## CaMg2/GaP(110) Schottky contact
ML-r2SCAN meta-GGA results
interfacial energy: -0.79 J m-2